Read every value below as a machine-learned estimate of what the stated method would give, not as a calculation or measurement. Some random noise has been added.

[ML-predicted HSE06] The binding energy for the nearest-neighbour configuration of one B atom in place of a host Si atom and a substitutional Ba atom in silicon (remark: all defects neutral) is about 0.90 eV.
What does ML-predicted HSE06 give for the defect-pair binding energy of substitutional Na on the Y site and a single Sc interstitial on neighbouring sites in bixbyite Y2O3 (remark: all defects neutral)? 8.6 eV.
Applied to the Hf3Ge2/Si(001) heterointerface hosting S at an interstitial site (remark: an idealized interface), ML-predicted r2SCAN gives the bulk-to-interface segregation energy as about -2.2 eV.
Evaluating the segregation energy per atom (most stable interface position minus a position inside the semiconductor) for an interstitial Zr atom at the junction of VIr3 (relaxed from COD 1538096) and SiGe(110) (remark: an idealized interface) with ML-predicted r2SCAN gives -2.0 eV.
